Machine-learning estimates, not calculations

Formula; System; Theory; Binding energy (positive if they attract) (between neutral defects) [eV]
sinoite (Si₂N₂O); carbon-for-silicon substitution paired with a lanthanum-for-silicon substitution; estimated HSE06; 1.38